Surrogate-model predictions

Pb(110) grown on Sc4C3(100)
functional: ML-predicted r²SCAN+rVV10
remark: this method failed a lab check: work of separation
work of separation: 1.6 J/m²

V2AlC(0001) grown on Ge2ON2(010)
functional: ML-predicted r²SCAN+rVV10
remark: this method failed a lab check: work of separation
work of separation: 3.8 J/m²